Rough figures, taken from calculations and perturbed at random

approximate HSE06 gives one Zr atom in place of a host Hf atom and Y at a site normally held by Hf on neighbouring sites in polar orthorhombic HfO2 a transition level below conduction band (0/-1) of 5.56 eV.